ML estimates (not simulated directly)

We ran ML-hybrid DFT (HSE06) on CaFeO4 (calcium ferrate(VI)) (space group I4_1/a) and found that its estimated band gap is 2.80 eV.

We ran ML-hybrid DFT (HSE06) on Mg12VP3O18 (space group Cc) and found that its estimated band gap is 2.47 eV.

We ran ML-hybrid DFT (HSE06) on NH4In4I5 (space group R3) and found that its estimated band gap is 2.04 eV.

When Li2CuVSe2S2 (space group Cmm2) is calculated with ML-hybrid DFT (HSE06), the estimated band gap is 2.13 eV.

We ran ML-hybrid DFT (HSE06) on Ag2Zn(SeH)4 (space group P2_1/c) and found that its estimated band gap is 2.35 eV.

When Na3DyV2PdO9 (space group C2) is calculated with ML-DD-r2SCANH with spin-orbit coupling (remark: 4f levels left out), the estimated band gap is 4.26 eV.

When Si8H10FN3O5 (space group P21) is calculated with ML-hybrid DFT (HSE06), the estimated band gap is 5.76 eV.

We ran an ML model of an optimally tuned hybrid with spin-orbit coupling on PbB2S4 (space group Cccm) and found that its estimated band gap is 2.76 eV.